* K2Na4Cr6O21 (space group P21): ML-r2SCAN shifted to the HSE06 gap direct optical absorption coefficient α at λ = 589 nm 0.0 per μm
* YSmO4 (space group P2_1/c): ML-r2SCAN shifted to the HSE06 gap direct optical absorption coefficient α at λ = 589 nm 0.0 per μm